Estimated by a model fitted to DFT

- bixbyite Y2O3, C_O-In_Y complex: ML-predicted HSE06 (remark: shallow levels aren't counted) transition level below conduction band (+4/+2) 3.02 eV
- α-Al2O3 in R-3c, nearest-neighbor pair of substitutional Sn on the Al sublattice and C replacing an O atom: estimated HSE06 pair binding energy for a Fermi level at the conduction band's bottom 0.07 eV
- GeO2, +1 state of interstitially diffusing Sb, α-quartz: ML-r2SCAN hopping barrier for long-range diffusion 0.89 eV
- zinc-blende CdTe, complex of C at a Cd site and Ga substituting for Cd: estimated HSE06 association energy for C_Cd(+2) + Ga_Cd(+1) → C_Cd–Ga_Cd(+3) -0.3 eV